Predictions of a model fitted to DFT for possibly hypothetical materials (not first-principles results):

- Hf6Ti5CoPtC7 [I-4m2]: ML-r2SCAN meta-GGA ε2^inter(2 eV) 15.5
- orthorhombic CuInScSn [Pmmm]: ML-r2SCAN meta-GGA ε2^inter(2 eV) 27.9
- monoclinic Ag6F5Te [C2/m]: ML-r2SCAN meta-GGA ε2^inter(2 eV) 2.72
- tetragonal Co3La2MgP4 [P-4m2]: ML-r2SCAN meta-GGA ε2^inter(2 eV) 12.8
- Mg6CuCa2 [P-62m]: ML-r2SCAN meta-GGA ε2^inter(2 eV) 9.7
- tetragonal Ge2NbSb2Ti [P4mm]: ML-r2SCAN meta-GGA ε2^inter(2 eV) 21.4
- hexagonal CaNi4P [P6/mmm]: ML-r2SCAN meta-GGA ε2^inter(2 eV) 17.4
- tetragonal CeGe2Pd2 [I4/mmm]: ML-r2SCAN meta-GGA ε2^inter(2 eV) 11.6
- monoclinic Ca2NSc [P21/m]: ML-r2SCAN meta-GGA ε2^inter(2 eV) 4.93
- PtPd5As [P4/mmm]: ML-r2SCAN meta-GGA ε2^inter(2 eV) 18.7
- rhombohedral STeZr [R3m]: ML-r2SCAN+rVV10 ε2^inter(2 eV) 12.1
- trigonal BIn2TaZn2 [P-31m]: ML-r2SCAN meta-GGA ε2^inter(2 eV) 27.5
- NiPtBa6 [P-6]: ML-r2SCAN meta-GGA ε2^inter(2 eV) 9.6
- Y8Ta8Al3N15 [I4/mmm]: ML-r2SCAN meta-GGA ε2^inter(2 eV) 10.7
- cubic Pt8RhTe8 [Fm-3m]: ML-r2SCAN meta-GGA ε2^inter(2 eV) 19.4
- tetragonal HfKPd5 [P4/mmm]: ML-r2SCAN meta-GGA ε2^inter(2 eV) 19.3